Machine-learning estimates, not calculations

ML-HSE06 hybrid DFT predicts that the complex formed by Li in an interstitial position and Nb replacing Hf in monoclinic HfO2 has a binding energy E_b for neutral pair from neutral constituents (> 0 is attractive) of 1.45 eV.
ML-estimated HSE06 hybrid DFT predicts that C on Si's site next to Co on C's site in 3C-SiC [F-43m] (remark: shallow levels aren't counted) has a charge-state transition level (+1/0) referenced to the VBM of 1.17 eV.